Compound; Space group; Case; Functional; Remark; Result
BaIn2Se4; Cccm; -; ML-r2SCAN+rVV10; -; effective mass of electrons 0.3 m_0
Nb2AlZn4Ga; Pmm2; -; ML-r²SCAN; -; bare plasma frequency ωpl 4.0 eV
Nb4Mo3Ni; Pmmm; (001) surface; an ML model of the study of adsorption in HSE06 (starting from r2SCAN+rVV10's structures); -; HSE06 ΔE_ads(O) -2.2 eV
In0.4375Ga0.5625As–In0.1875Al0.4375Ga0.375P heterointerface on a (001) GaAs0.5625Sb0.4375 substrate; -; -; ML-HSE06 + SOC; this method failed a lab check; valence band offset ΔEv (positive if lower in In0.1875Al0.4375Ga0.375P) 0.4 eV
Rh solute in Cu at 500 K; -; -; ML-r²SCAN; -; free energy of grain boundary segregation -0.1 eV
Hf3Pt3CuInSn2; Imm2; (051)-oriented surface; ML-r²SCAN; -; surface energy σ 1.9 J m⁻²
Rb2CrTi2Se6; P-1; -; ML-r²SCAN; -; effective mass of electrons 3 m_0
As in Cu at 500 K; -; -; ML-r²SCAN; -; free energy of grain boundary segregation -0.6 eV